Output of a DFT surrogate for known or invented materials (not first-principles results)

Within ML-r2SCAN, SrCaYPtO₆ (Pc, No. 7) (remark: without LO-TO splitting) is found to have a top zone-centre optical mode of 699 cm-1.
Within ML-r2SCAN, Zn₃₂Te₂₄Se₇S (Pmn2₁, No. 31) (remark: without LO-TO splitting) is found to have a top zone-centre optical mode of 252 cm-1.
Within ML-r2SCAN, Na3SbO4 (C2/c) (remark: without LO-TO splitting) is found to have a top zone-centre optical mode of 664 cm-1.
GaCu₂Al₂ (I4/mmm, No. 139) was studied in ML-r2SCAN (remark: without LO-TO splitting), where its top zone-centre optical mode equals 322 cm-1.
Within ML-r2SCAN, Ba₅Ta₂O₉Br₂ (P6₃/mmc, No. 194) (remark: without LO-TO splitting) is found to have a top zone-centre optical mode of 843 cm-1.
Within ML-r2SCAN, BiCoCrO₆ (P4₂nm, No. 102) (remark: without LO-TO splitting) is found to have a top zone-centre optical mode of 731 cm-1.
Within ML-r2SCAN, Zr₂Zn₄CoNi (P4mm, No. 99) (remark: without LO-TO splitting) is found to have a top zone-centre optical mode of 253 cm-1.
Within ML-r2SCAN+rVV10, PtSe₆Br₂ (P-1, No. 2) (remark: without LO-TO splitting) is found to have a top zone-centre optical mode of 263 cm-1.